formula; space group; theory; strongest infrared line [cm-1]
Al2SbP; P-4m2; ML-r2SCAN+rVV10 and r2SCAN; 389
TlCs2Br5; Pnma; ML-r2SCAN+rVV10 and HSE06; 143